These calculated values have been blurred a little, so none is exact.

Entry for an arsenic vacancy next to a magnesium atom occupying a gallium lattice site in ZB GaAs: approximate DFT (r2SCAN) (0/−) level relative to the valence band maximum = 0.27 eV.
System: a silicon atom occupying a hafnium lattice site next to an aluminum atom occupying a hafnium lattice site in HfO₂ (Pca2₁, #29); functional: approximate PBE0; (0/−) level relative to the valence band maximum: 1.61 eV.
We report the approximate PBE0 (0/−) level relative to the valence band maximum for Hf on Si's site next to interstitial F in α-quartz SiO2 (P3221) (remark: the host may rearrange around Hf_Si–F_i(0); Hf_Si–F_i can rearrange into a lower defect) as 2.4 eV.
Next is a phosphorus atom occupying a silicon lattice site next to a germanium atom occupying a silicon lattice site in β-Si₃N₄ (P6₃/m, #176) (remark: Ge_Si–P_Si(-3) has rearranged away from the named sites; some electrons of Ge_Si–P_Si(-3) may be the host's own; Ge_Si–P_Si(-5) has rearranged away from the named sites; some electrons of Ge_Si–P_Si(-5) may be the host's own; Ge_Si–P_Si(-5) may not be converged), where approximate DFT (r2SCAN) puts the (3−/5−) level relative to the valence band maximum at 5.2 eV.
Within the approximate hybrid DFT (HSE06) approximation, the (0/−) level relative to the valence band maximum for a fluorine vacancy next to a fluorine vacancy in CaF₂ (Fm3̄m, #225) takes the value about 8.89 eV.
